Estimates for ideal, clean interfaces

According to estimated r2SCAN+rVV10, hexagonal YSi2(11-20) grown on SrGa2Te4(010) (remark: this method failed a lab check: work of separation) has a work of separation of 0.53 J/m². According to estimated r2SCAN+rVV10, Pb(001) on Sr-ended SrMoO3(001) (cubic perovskite structure) (remark: this method has passed no lab check, and failed one on pairs that react) has a work of separation of 0.7 J/m². At the estimated r2SCAN+rVV10 level, RuAl(100) grown on CoPt(001) shows a work of separation of 4.44 J/m². According to estimated r2SCAN+rVV10, ScGe(010) grown on Au(110) has a work of separation of 2.78 J/m². According to estimated r2SCAN+rVV10, Fd-3m LaRh2(100) on P63/mmc La(0001) has a work of separation of 3.15 J/m². At the estimated r2SCAN+rVV10 level, Pnma Ni3B(001) on P4/mcc NbTe4(100) shows a work of separation of 1.71 J/m². According to estimated r2SCAN+rVV10, LaSe(100) grown on Nb3Pt(110) has a work of separation of 2.27 J/m². According to estimated r2SCAN+rVV10, YP(100) grown on CaI2(0001) (remark: this method failed a lab check: work of separation) has a work of separation of 0.26 J/m².